Estimates for ideal, clean interfaces

formula, functional, work of separation [J/m²]
tetragonal PbTiO3 (100)/AlInAs2 (100) [zincblende (110)] junction, ML-r2SCAN+rVV10, 1